Estimated by a model fitted to DFT

At the ML-HSE06 hybrid DFT level, the carbon-fluorine pair (C_{i}–F_{i}) in monoclinic hafnium oxide (P21/c) shows a binding energy E_b (energy cost of separating the pair) for (C_{i}-F_{i})′′′′ formed from C_{i}′′′ + F_{i}′ of -0.18 eV.